Surrogate-model predictions

According to estimated r²SCAN+rVV10, Fm-3m Rh(110) on P-3m1 La2O3(0001) (remark: this method failed a lab check: work of separation) has a work per unit area to separate the interface into two free surfaces of 1.51 J m-2.

According to estimated r²SCAN+rVV10, cubic Laves phase PrMg2(110) on an α-Co2Si(101) substrate has a work per unit area to separate the interface into two free surfaces of 3.44 J m-2.

According to estimated r²SCAN+rVV10, tetragonal Ti5Se4(100) on an orthorhombic SiSe2(110) substrate (remark: this method failed a lab check: work of separation) has a work per unit area to separate the interface into two free surfaces of 0.31 J m-2.

According to estimated r²SCAN+rVV10, cubic Fe(110) on a trigonal Ho2O2Se(01-11) substrate (remark: this method failed a lab check: work of separation) has a work per unit area to separate the interface into two free surfaces of 1.8 J m-2.

At the estimated r²SCAN+rVV10 level, hexagonal MoN(10-10) on a rhombohedral Ni3Se2(10-11) substrate shows a work per unit area to separate the interface into two free surfaces of 1.78 J m-2.

According to estimated r²SCAN+rVV10, Pm-3m YbPd(110) on Fm-3m Ag(100) has a work per unit area to separate the interface into two free surfaces of 2.29 J m-2.

According to estimated r²SCAN+rVV10, rhombohedral perovskite LaCuO3(11-20) on a face-centered cubic Rh(100) substrate has a work per unit area to separate the interface into two free surfaces of 2.85 J m-2.

According to estimated r²SCAN+rVV10, rhombohedral Y2C(0001) on an orthorhombic perovskite BaPbO3(110) substrate (remark: this method failed a lab check: work of separation) has a work per unit area to separate the interface into two free surfaces of 4.7 J m-2.

At the estimated r²SCAN+rVV10 level, Pm-3m LaSn3(111) on P-3m1 ZrTe2(0001) shows a work per unit area to separate the interface into two free surfaces of 0.65 J m-2.

According to estimated r²SCAN+rVV10, I4/mmm In(101) on P63/mmc Be(10-10) has a work per unit area to separate the interface into two free surfaces of 1.55 J m-2.

According to estimated r²SCAN+rVV10, Fm-3m Al(100) on R-3m NaRhO2(10-14) (remark: this method failed a lab check: work of separation) has a work per unit area to separate the interface into two free surfaces of 2.24 J m-2.

According to estimated r²SCAN+rVV10, cubic MgPd(100) on a rutile-type RuO2(100) substrate has a work per unit area to separate the interface into two free surfaces of 2.62 J m-2.

At the estimated r²SCAN+rVV10 level, hexagonal YCu5(10-10) on a rhombohedral BaGeF6(11-20) substrate (remark: this method failed a lab check: work of separation) shows a work per unit area to separate the interface into two free surfaces of 0.73 J m-2.

At the estimated r²SCAN+rVV10 level, tetragonal FePd(001) on an orthorhombic SiS2(100) substrate (remark: this method failed a lab check: work of separation) shows a work per unit area to separate the interface into two free surfaces of 1.01 J m-2.

At the estimated r²SCAN+rVV10 level, orthorhombic ZrSi(010) on a body-centered cubic V(100) substrate shows a work per unit area to separate the interface into two free surfaces of 3.68 J m-2.

At the estimated r²SCAN+rVV10 level, cubic Ir(110) on a wurtzite CuI(10-10) substrate (remark: this method failed a lab check: work of separation) shows a work per unit area to separate the interface into two free surfaces of 2.26 J m-2.